Neural-network predictions for materials that may not exist (not first-principles results)

Q: What does ML-r²SCAN give for ordered ThMg1.5Cd0.5 in #194?
A: The bulk modulus is 54 GPa.

Q: What does ML-r²SCAN give for CoYP2 in #62?
A: The bulk modulus is 126 GPa.

Q: What does ML-r²SCAN give for SnAgSr2O6 in #225?
A: The bulk modulus is 140 GPa.

Task: estimate the ML-r²SCAN result for SeAcPd2As2 in #164.
Answer: bulk modulus 94 GPa

Q: What does ML-GGA-PBEsol give for ScGa2Cu4GePd4 in I4/mmm?
A: The bulk modulus is 156 GPa.

Q: What does ML-r²SCAN+rVV10 give for Ni2Sb2Se5 in C2/m?
A: The bulk modulus is 35.4 GPa.

Task: estimate the ML-r²SCAN result for CdAu2GeIr4 in #33.
Answer: bulk modulus 207 GPa

Task: estimate the ML-r²SCAN result for Ca8Ga23Bi2Sb3 in Pm.
Answer: bulk modulus 50.9 GPa

Task: estimate the ML-GGA-PBEsol result for ordered Ti0.5Hf0.5N in #166.
Answer: bulk modulus 286 GPa

Q: What does ML-r²SCAN give for Zn3AuPd4 in #123?
A: The bulk modulus is 161 GPa.

Task: estimate the ML-r²SCAN result for Li3La4ZnAsO4Te3 in Cm.
Answer: bulk modulus 61 GPa

Q: What does ML-r²SCAN give for LaRhZn2Ge in I4mm?
A: The bulk modulus is 99 GPa.

Task: estimate the ML-r²SCAN result for Hf3CaN5 in #63.
Answer: bulk modulus 191 GPa

Q: What does ML-r²SCAN give for Pd2Mg4Sc in #136?
A: The bulk modulus is 69 GPa.

Task: estimate the ML-r²SCAN result for ordered Sc0.5Ga0.5N in #33.
Answer: bulk modulus 162 GPa

Task: estimate the ML-r²SCAN result for Na2CuTaNb2O6 in P3m1.
Answer: bulk modulus 166 GPa

Task: estimate the ML-GGA-PBEsol result for YCo4Ir in Cmmm.
Answer: bulk modulus 184 GPa

Q: What does ML-r²SCAN+rVV10 give for PtBa2Te2 in #12?
A: The bulk modulus is 40.5 GPa.

Q: What does ML-r²SCAN give for Sc2TlSiGe3Pd2 in #198?
A: The bulk modulus is 98 GPa.

Task: estimate the ML-r²SCAN result for Al2Ti8HfN7 in #10.
Answer: bulk modulus 215 GPa

Q: What does ML-r²SCAN+rVV10 give for SnNa3I7 in #8?
A: The bulk modulus is 11.8 GPa.

Task: estimate the ML-r²SCAN result for Y2RhSnSi in R3m.
Answer: bulk modulus 93 GPa

Q: What does ML-r²SCAN give for Au6Ni8Mn8Lu3Er3 in #71?
A: The bulk modulus is 115 GPa.

Task: estimate the ML-r²SCAN result for Ga3Ir8Mn4As in #166.
Answer: bulk modulus 238 GPa